Values estimated by a neural network for real and hypothetical materials.

amorphous HfO<sub>2</sub>/Pt<sub>3</sub>Ba interface by ML-r2SCAN meta-GGA (remark: a learned potential made the glass) -> rigid work of separation 1.78 J/m^2
amorphous HfSiO<sub>4</sub>/largely disordered PbTi interface by ML-r2SCAN meta-GGA (remark: a learned potential made the glass) -> rigid work of separation 0.93 J/m^2
TiHf on amorphous HfO2 by ML-r2SCAN meta-GGA (remark: a learned potential made the glass) -> rigid work of separation 4.12 J/m^2
crystalline Mo3NbN4 on amorphous HfO2 by ML-r2SCAN meta-GGA (remark: a learned potential made the glass) -> rigid work of separation 2.17 J/m^2
amorphous ZrO<sub>2</sub>/crystalline TiHf interface by ML-r2SCAN meta-GGA (remark: a learned potential made the glass) -> rigid work of separation 4.80 J/m^2
amorphous HfO<sub>2</sub>/W<sub>3</sub>Cu interface by ML-r2SCAN meta-GGA (remark: a learned potential made the glass) -> rigid work of separation 2.38 J/m^2
amorphous Al<sub>2</sub>O<sub>3</sub>/crystalline Au<sub>3</sub>W interface, interfacial oxygen 4.5 nm⁻² by ML-r2SCAN meta-GGA (remark: a learned potential made the glass) -> rigid work of separation 2.06 J/m^2
amorphous SiO<sub>2</sub>/SiMo interface by ML-r2SCAN meta-GGA (remark: a learned potential made the glass) -> rigid work of separation 0.46 J/m^2
TiN on amorphous HfO2 by ML-r2SCAN meta-GGA (remark: a learned potential made the glass) -> rigid work of separation 2.20 J/m^2
amorphous SiO<sub>2</sub>/crystalline OsRu interface by ML-r2SCAN meta-GGA (remark: a learned potential made the glass) -> rigid work of separation 0.70 J/m^2
amorphous Al<sub>2</sub>O<sub>3</sub>/crystalline PdW interface, interfacial oxygen 7 nm⁻² by ML-r2SCAN meta-GGA (remark: a learned potential made the glass) -> rigid work of separation 1.73 J/m^2
amorphous SiO<sub>2</sub>/largely disordered Mo<sub>3</sub>Lu interface by ML-r2SCAN meta-GGA (remark: a learned potential made the glass) -> rigid work of separation 3.04 J/m^2